Compound & Functional & Remark & Result \\
\hline
In0.375Ga0.625As0.8125Sb0.1875–In0.625Al0.25Ga0.125P heterointerface, pseudomorphic on GaP(001) & ML-HSE06 with spin–orbit coupling & this method failed a lab check & valence-band offset (In0.375Ga0.625As0.8125Sb0.1875 minus In0.625Al0.25Ga0.125P) 1.05 eV \\
Si0.6875Ge0.1875Sn0.125–Sn0.0625Si0.9375 heterointerface, pseudomorphic on InP(001) & ML-HSE06 with spin–orbit coupling & this method failed a lab check & valence-band offset (Si0.6875Ge0.1875Sn0.125 minus Si0.9375Sn0.0625) 0.11 eV \\
Al0.9375In0.0625N–GaN heterointerface, pseudomorphic on ZnO(0001) & ML-HSE06 with spin–orbit coupling & this method failed a lab check & valence-band offset (In0.0625Al0.9375N minus GaN) -0.47 eV \\
In0.625Ga0.375As0.6875P0.3125/In0.5625Ga0.4375As0.9375Sb0.0625 on InAs(110) & ML-HSE06 with spin–orbit coupling & this method failed a lab check & valence-band offset (In0.625Ga0.375As0.6875P0.3125 minus In0.5625Ga0.4375As0.9375Sb0.0625) -0.12 eV \\
AlSb0.6875As0.3125–Ga0.4375Al0.5625Sb heterointerface, pseudomorphic on GaSb(110) & ML-HSE06 with spin–orbit coupling & this method failed a lab check & valence-band offset (AlAs0.3125Sb0.6875 minus Al0.5625Ga0.4375Sb) -0.33 eV \\
GaSb0.5As0.5–Cd0.4375Mg0.5625S0.8125Se0.1875 heterointerface, pseudomorphic on In0.1875Al0.8125As(001) & ML-HSE06 with spin–orbit coupling & this method failed a lab check & valence-band offset (GaAs0.5Sb0.5 minus Cd0.4375Mg0.5625S0.8125Se0.1875) 2.25 eV \\
Al0.75In0.25N–AlN heterointerface, pseudomorphic on Al0.4375Ga0.5625N(10−10) & ML-HSE06 with spin–orbit coupling & this method failed a lab check & valence-band offset (In0.25Al0.75N minus AlN) 0.58 eV \\
GaSb0.75As0.25–InP0.4375As0.5625 heterointerface, pseudomorphic on InP(001) & ML-HSE06 with spin–orbit coupling & this method failed a lab check & valence-band offset (GaAs0.25Sb0.75 minus InAs0.5625P0.4375) 0.71 eV \\
In0.6875Al0.3125As0.6875P0.3125–CdTe0.0625S0.9375 heterointerface, pseudomorphic on InP(110) & ML-HSE06 with spin–orbit coupling & this method failed a lab check & valence-band offset (In0.6875Al0.3125As0.6875P0.3125 minus CdS0.9375Te0.0625) 0.87 eV \\
Zn0.5Hg0.5S–Cd0.4375Mg0.5625S0.8125Se0.1875 heterointerface, pseudomorphic on GaAs(001) & ML-HSE06 with spin–orbit coupling & this method failed a lab check & valence-band offset (Hg0.5Zn0.5S minus Cd0.4375Mg0.5625S0.8125Se0.1875) 0.54 eV \\
Zn0.5Cd0.5S0.8125Te0.1875/Si0.3125Ge0.6875 on Si(001) & ML-HSE06 with spin–orbit coupling & this method failed a lab check & valence-band offset (Zn0.5Cd0.5S0.8125Te0.1875 minus Si0.3125Ge0.6875) -1.09 eV \\
GaAs–In0.125Al0.125Ga0.75As heterointerface, pseudomorphic on InP(001) & ML-HSE06 with spin–orbit coupling & this method failed a lab check & valence-band offset (GaAs minus In0.125Al0.125Ga0.75As) 0.11 eV \\
In0.25Ga0.75As0.125Sb0.875–In0.3125Al0.4375Ga0.25As0.5Sb0.5 heterointerface, pseudomorphic on In0.375Al0.625As(001) & ML-HSE06 with spin–orbit coupling & this method failed a lab check & valence-band offset (In0.25Ga0.75As0.125Sb0.875 minus In0.3125Al0.4375Ga0.25As0.5Sb0.5) 0.57 eV \\
Cd0.6875Zn0.3125Te–MgTe0.75Se0.25 heterointerface, pseudomorphic on GaSb(001) & ML-HSE06 with spin–orbit coupling & this method failed a lab check & valence-band offset (Zn0.3125Cd0.6875Te minus MgSe0.25Te0.75) 0.85 eV \\
Ga0.4375In0.5625As–MgTe0.5S0.5 heterointerface, pseudomorphic on InP(110) & ML-HSE06 with spin–orbit coupling & this method failed a lab check & valence-band offset (In0.5625Ga0.4375As minus MgS0.5Te0.5) 0.96 eV \\
InAs–CdTe0.25Se0.75 heterointerface, pseudomorphic on InAs0.4375Sb0.5625(001) & ML-HSE06 with spin–orbit coupling & this method failed a lab check & valence-band offset (InAs minus CdSe0.75Te0.25) 0.53 eV \\
GaAs/ZnS0.0625Se0.9375 on In0.125Al0.875As(001) & ML-HSE06 with spin–orbit coupling & this method failed a lab check & valence-band offset (GaAs minus ZnS0.0625Se0.9375) 0.91 eV \\
In0.6875Al0.3125As0.75P0.25–Al0.5In0.5As heterointerface, pseudomorphic on Al0.3125Ga0.6875Sb(001) & ML-HSE06 with spin–orbit coupling & this method failed a lab check & valence-band offset (In0.6875Al0.3125As0.75P0.25 minus In0.5Al0.5As) 0.01 eV \\
ZnO–Ga0.625In0.375N heterointerface, pseudomorphic on GaN(0001) & ML-HSE06 with spin–orbit coupling & this method failed a lab check & valence-band offset (ZnO minus In0.375Ga0.625N) -0.27 eV \\
In0.4375Al0.1875Ga0.375As–Al0.5625In0.4375As heterointerface, pseudomorphic on InP(001) & ML-HSE06 with spin–orbit coupling & this method failed a lab check & valence-band offset (In0.4375Al0.1875Ga0.375As minus In0.4375Al0.5625As) 0.20 eV \\
Ge–Ga0.1875Al0.8125As heterointerface, pseudomorphic on ZnSe(001) & ML-HSE06 with spin–orbit coupling & this method failed a lab check & valence-band offset (Ge minus Al0.8125Ga0.1875As) 1.12 eV \\
Al0.875Ga0.125As/In0.375Al0.625As on InAs0.625P0.375(001) & ML-HSE06 with spin–orbit coupling & this method failed a lab check & valence-band offset (Al0.875Ga0.125As minus In0.375Al0.625As) 0.00 eV \\
In0.125Al0.375Ga0.5As0.625P0.375/ZnSe on GaAs(001) & ML-HSE06 with spin–orbit coupling & this method failed a lab check & valence-band offset (In0.125Al0.375Ga0.5As0.625P0.375 minus ZnSe) 0.61 eV \\
Ga0.625Al0.375As–ZnTe0.25Se0.75 heterointerface, pseudomorphic on GaAs(001) & ML-HSE06 with spin–orbit coupling & this method failed a lab check & valence-band offset (Al0.375Ga0.625As minus ZnSe0.75Te0.25) 0.27 eV \\
In0.3125Ga0.6875As0.5625Sb0.4375/In0.125Ga0.875As0.25P0.75 on GaAs(001) & ML-HSE06 with spin–orbit coupling & this method failed a lab check & valence-band offset (In0.3125Ga0.6875As0.5625Sb0.4375 minus In0.125Ga0.875As0.25P0.75) 0.96 eV \\
In0.9375Al0.0625As0.5625P0.4375–In0.3125Ga0.6875N0.4375Sb0.5625 heterointerface, pseudomorphic on AlSb(110) & ML-HSE06 with spin–orbit coupling & this method failed a lab check & valence-band offset (In0.9375Al0.0625As0.5625P0.4375 minus In0.3125Ga0.6875N0.4375Sb0.5625) -0.47 eV \\
Al0.875Ga0.125As0.0625P0.9375–In0.4375Al0.5625As0.375P0.625 heterointerface, pseudomorphic on GaSb(001) & ML-HSE06 with spin–orbit coupling & this method failed a lab check & valence-band offset (Al0.875Ga0.125As0.0625P0.9375 minus In0.4375Al0.5625As0.375P0.625) -0.01 eV \\
Al0.1875Ga0.8125N/In0.25Al0.75N on GaN(10−10) & ML-HSE06 with spin–orbit coupling & this method failed a lab check & valence-band offset (Al0.1875Ga0.8125N minus In0.25Al0.75N) 0.09 eV \\
Al0.0625Ga0.9375As0.125Sb0.875–Al0.0625In0.9375As heterointerface, pseudomorphic on InAs0.6875Sb0.3125(110) & ML-HSE06 with spin–orbit coupling & this method failed a lab check & valence-band offset (Al0.0625Ga0.9375As0.125Sb0.875 minus In0.9375Al0.0625As) 0.53 eV \\
Ga0.9375In0.0625Sb–GaP0.4375As0.5625 heterointerface, pseudomorphic on InP(001) & ML-HSE06 with spin–orbit coupling & this method failed a lab check & valence-band offset (In0.0625Ga0.9375Sb minus GaAs0.5625P0.4375) 0.78 eV \\
Al0.8125In0.1875Sb–Ga0.8125Al0.1875Sb heterointerface, pseudomorphic on GaSb(001) & ML-HSE06 with spin–orbit coupling & this method failed a lab check & valence-band offset (In0.1875Al0.8125Sb minus Al0.1875Ga0.8125Sb) -0.21 eV \\
In0.1875Ga0.8125As0.5625P0.4375/In0.25Ga0.75As on GaAs(001) & ML-HSE06 with spin–orbit coupling & this method failed a lab check & valence-band offset (In0.1875Ga0.8125As0.5625P0.4375 minus In0.25Ga0.75As) -0.27 eV \\